# Output of a DFT surrogate for possibly hypothetical materials

When monoclinic magnesium osmium hydride (Mg2OsH4) (C2) is calculated with ML-r2SCAN meta-GGA, the effective mass of electrons is 0.78 mₑ.